Estimates from a network trained on simulations (not simulated directly).

Calculations on Mg vacancy in LiMg2Si3O8(OH) (P-1) (in the growth that favours it most) with ML-r²SCAN with HSE06 band edges (remark: further charges may be stable) yield a formation energy E$_f$ of the defect with charge +2 for a Fermi level at the top of the valence band of 3.54 eV.

Calculations on Mn$_5$Ge$_3$ (0001) on KBrO$_3$ (11$\bar{2}$0), fit 2 with ML-r²SCAN+rVV10 with HSE06 band edges (remark: this method failed a lab check) yield a barrier height Φ$_{Bp}$ of 3.16 eV.

Calculations on the (011) surface plane of MgTaO$_6$ (P$\bar{1}$, No. 2) with ML-r²SCAN+U yield a position of filled surface states above the valence band edge of 0.235 eV.

Calculations on La6CuZnIn2 (R-3) with ML-r2SCAN yield a T$_{CW}$ of 56 K.

With ML-r2SCAN, we obtain for Mg$_2$PdZnN (P2$_1$/m, No. 11) a ħω of the lowest plasmon of 11.6 eV.

With ML-r²SCAN+rVV10, we obtain for SnSe (R$\bar{3}$m, No. 166) a Fermi-level DOS including spin-orbit effects of 0.0416 per eV per atom.

With ML-r2SCAN, we obtain for ZrTi$_5$Ni$_3$PdRh (P4/mmm, No. 123) a magnetization of 0.042 T.

With ML-r²SCAN+rVV10 shifted to the HSE06 gap, we obtain for Ge9H10N4S4 (P-1) a refractive index at a wavelength of 589 nm of 2.45.